Estimates from a network trained on simulations (not simulated directly)

With ML-r2SCAN+rVV10 with HSE06 band edges, we obtain for N on Te's site in Ge4Te3Se (R3m) (in the growth that favours it most) (remark: further charges may be stable) a formation energy for E_F in the middle of the band gap of 1.96 eV.
With an ML model of the study of a defect (r2SCAN+rVV10, against HSE06's band edges), we obtain for Se-site P in NaNd₅Se₈ (I4̄) (remark: further charges may be stable) an E_form (mid-gap Fermi level, growth conditions favoring the defect) of 0.91 eV.
With ML-r2SCAN with HSE06 band edges, we obtain for Sr on Na's site in Na2LaBiS4 (P2/m) (in the growth that favours it most) (remark: further charges may be stable) a formation energy for E_F in the middle of the band gap of -0.17 eV.
With ML-r2SCAN+rVV10 with HSE06 band edges, we obtain for Te-site Pd in ZnInAsTe (R3m) (optimal growth conditions for forming the defect) (remark: further charges may be stable) a formation energy for E_F in the middle of the band gap of 1.88 eV.
With ML-r2SCAN+rVV10 with HSE06 band edges, we obtain for Te on Y's site in YScTe2Se2 (P21/c) (in the growth that favours it most) (remark: further charges may be stable) a formation energy for E_F in the middle of the band gap of 1.08 eV.
Calculations on Ga in an interstitial position in ordered InAs₀.₅P₀.₅ (P4̄m2) with an ML model of the study of a defect (r2SCAN+rVV10, against HSE06's band edges) (remark: further charges may be stable) yield an E_form (mid-gap Fermi level, growth conditions favoring the defect) of 1.96 eV.
With ML-r2SCAN with HSE06 band edges, we obtain for Ta-site Ir in Li₃TaO₄ (C2/c) (optimal growth conditions for forming the defect) (remark: further charges may be stable) a formation energy for E_F in the middle of the band gap of 0.64 eV.
Calculations on Ca on Li's site in Li3PO4 (Pmn21) (in the growth that favours it most) with ML-r2SCAN with HSE06 band edges (remark: further charges may be stable) yield a formation energy for E_F in the middle of the band gap of 0.91 eV.
Calculations on a S-on-Hf antisite in Mg₆HfS₈ (Fm3̄m) (optimal growth conditions for forming the defect) with ML-r2SCAN+rVV10 with HSE06 band edges (remark: further charges may be stable) yield a formation energy for E_F in the middle of the band gap of 2.30 eV.
Calculations on H in an interstitial position in PbSnO₂ (I4̄2d) with an ML model of the study of a defect (r2SCAN+rVV10, against HSE06's band edges) (remark: further charges may be stable) yield an E_form (mid-gap Fermi level, growth conditions favoring the defect) of 0.99 eV.
With ML-r2SCAN with HSE06 band edges, we obtain for Cl on O's site in NaGd2Tl2H3O8 (Fmmm) (in the growth that favours it most) (remark: further charges may be stable) a formation energy for E_F in the middle of the band gap of 1.33 eV.
Calculations on B on C's site in GeC (R3m) with an ML model of the study of a defect (r2SCAN, against HSE06's band edges) (remark: further charges may be stable) yield an E_form (mid-gap Fermi level, growth conditions favoring the defect) of 1.17 eV.
Calculations on interstitial H in Ag2MgSnSe2O2 (C2) with an ML model of the study of a defect (r2SCAN+rVV10, against HSE06's band edges) (remark: further charges may be stable) yield an E_form (mid-gap Fermi level, growth conditions favoring the defect) of 0.77 eV.
With ML-r2SCAN+rVV10 with HSE06 band edges, we obtain for I-site Se in ZrI₂ (P2₁/m) (optimal growth conditions for forming the defect) (remark: further charges may be stable) a formation energy for E_F in the middle of the band gap of 0.55 eV.
Calculations on Zn-site Al in MgZn₂Se₃ (Cc) (optimal growth conditions for forming the defect) with ML-r2SCAN with HSE06 band edges (remark: further charges may be stable) yield a formation energy for E_F in the middle of the band gap of -0.38 eV.
Calculations on Se-site Sb in ordered CdSe₀.₇₅S₀.₂₅ (Pmn2₁) with an ML model of the study of a defect (r2SCAN+rVV10, against HSE06's band edges, with one trapped carrier's self-interaction removed) (remark: further charges may be stable) yield an E_form (mid-gap Fermi level, growth conditions favoring the defect) of 1.29 eV.
Calculations on Sb-site Te in IrSb₂ (P2₁/c) (optimal growth conditions for forming the defect) with ML-r2SCAN with HSE06 band edges (remark: further charges may be stable) yield a formation energy for E_F in the middle of the band gap of 0.26 eV.
Calculations on O-site La in LuTaO₄ (I4₁/a) (optimal growth conditions for forming the defect) with ML-r2SCAN with HSE06 band edges (remark: further charges may be stable) yield a formation energy for E_F in the middle of the band gap of 3.49 eV.
Calculations on Sn-site As in BaCu₂SnS₄ (P3₁21) (optimal growth conditions for forming the defect) with ML-r2SCAN with HSE06 band edges (remark: further charges may be stable) yield a formation energy for E_F in the middle of the band gap of 0.75 eV.
With ML-r2SCAN with HSE06 band edges, we obtain for Ti-site Nb in Sr₂TiO₃F₂ (P4/nmm) (optimal growth conditions for forming the defect) (remark: further charges may be stable) a formation energy for E_F in the middle of the band gap of -0.21 eV.
Calculations on B-site Be in B₃As₂P (Pca2₁) (optimal growth conditions for forming the defect) with ML-r2SCAN with HSE06 band edges (remark: further charges may be stable) yield a formation energy for E_F in the middle of the band gap of 0.32 eV.
Calculations on Zn-site Al in ZnIn₂SiAs₄ (I4̄2m) (optimal growth conditions for forming the defect) with ML-r2SCAN with HSE06 band edges (remark: further charges may be stable) yield a formation energy for E_F in the middle of the band gap of 0.09 eV.
Calculations on Mg vacancy in MgP2O6 (C2/c) (in the growth that favours it most) with ML-r2SCAN with HSE06 band edges (remark: further charges may be stable) yield a formation energy for E_F in the middle of the band gap of 0.53 eV.
With ML-r2SCAN with HSE06 band edges, we obtain for O-site N in LaZnAsO (P4/nmm) (optimal growth conditions for forming the defect) (remark: further charges may be stable) a formation energy for E_F in the middle of the band gap of 0.50 eV.
Calculations on Te-site Cl in Mg₂Ti₂Te₃O (C2) (optimal growth conditions for forming the defect) with ML-r2SCAN+rVV10 with HSE06 band edges (remark: further charges may be stable) yield a formation energy for E_F in the middle of the band gap of 0.60 eV.
Calculations on Se in an interstitial position in Sr₆Re₂Bi₃P₆ (I4̄2d) with an ML model of the study of a defect (r2SCAN+rVV10, against HSE06's band edges) (remark: further charges may be stable) yield an E_form (mid-gap Fermi level, growth conditions favoring the defect) of 1.99 eV.
With an ML model of the study of a defect (r2SCAN, against HSE06's band edges), we obtain for Ga-site Ti in CuGaSeS (I2₁2₁2₁) (remark: further charges may be stable) an E_form (mid-gap Fermi level, growth conditions favoring the defect) of 0.98 eV.
Calculations on Br on Se's site in SnSe (Pnma) (in the growth that favours it most) with ML-r2SCAN+rVV10 with HSE06 band edges (remark: further charges may be stable) yield a formation energy for E_F in the middle of the band gap of 0.33 eV.
With ML-r2SCAN+rVV10 with HSE06 band edges, we obtain for S-site N in BaS₃ (P4̄2₁m) (optimal growth conditions for forming the defect) (remark: further charges may be stable) a formation energy for E_F in the middle of the band gap of 2.97 eV.
With ML-r2SCAN with HSE06 band edges, we obtain for a vacant O site in Na₅Nd₄Si₄O₁₆F (I4̄) (optimal growth conditions for forming the defect) (remark: further charges may be stable) a formation energy for E_F in the middle of the band gap of 0.01 eV.
With ML-r2SCAN with HSE06 band edges, we obtain for a vacant O site in Cs₆Ba₄Ta₂P₂O₉ (I4/mmm) (optimal growth conditions for forming the defect) (remark: further charges may be stable) a formation energy for E_F in the middle of the band gap of 1.13 eV.
Calculations on P vacancy in Al8Cu4HgP3S8 (P-3m1) (in the growth that favours it most) with ML-r2SCAN with HSE06 band edges (remark: further charges may be stable) yield a formation energy for E_F in the middle of the band gap of 3.00 eV.